These calculated values have been blurred a little, so none is exact.

According to approximate r²SCAN+rVV10, the work of separation W_sep for calcium hexaboride-type lanthanum hexaboride (111) with a tin(100) overlayer equals 0.3 J/m2.
Result for a film of distrontium silicide (001) on potassium phosphide (0001), approximate r²SCAN+rVV10 level, work of separation W_sep: about 1.1 J/m2.
When a film of strontium sulfide (100) on Ba₃As₂O₈(0001) is treated with approximate r²SCAN+rVV10, the work of separation W_sep is about 0.17 J/m2.
Using approximate r²SCAN+rVV10, we find that the work of separation W_sep for P21/c LaVO4(011) on C2/c MgGeO3(110) is about 1.10 J/m2.
The approximate r²SCAN+rVV10 number for the work of separation W_sep of a film of BaAgSb(0001) on hafnium diselenide (0001) is 0.3 J/m2.
The approximate r²SCAN+rVV10 result for the work of separation W_sep of a film of NdGa₂(0001) on LiZn(111) is about 1.91 J/m2.
Next is I4/mmm TiAl3(001) on P63/mmc RhTe(10-10), where approximate r²SCAN+rVV10 puts the work of separation W_sep at about 2.6 J/m2.
The value we adopt for the approximate r²SCAN+rVV10 work of separation W_sep of a film of tantalum diboride (0001) on strontium oxide (100) (remark: this method failed a lab check: work of separation) is about 1.14 J/m2.
The value we adopt for the approximate r²SCAN+rVV10 work of separation W_sep of P42/mnm SnO2(100) on P63mc BeO(11-20) is 0.80 J/m2.
In approximate r²SCAN+rVV10, the work of separation W_sep associated with a film of ZrRu(100) on lithium cobalt oxide (10-14) (remark: this method failed a lab check: work of separation) is 4.01 J/m2.
For a film of cubic lead titanate (100) on Bi₂TeO₆(010), we find the approximate r²SCAN+rVV10 work of separation W_sep to be 1.72 J/m2.
If you need the work of separation W_sep for a film of Co₂FeAl(100) on copper monotelluride (001), approximate r²SCAN+rVV10 gives 1.61 J/m2.
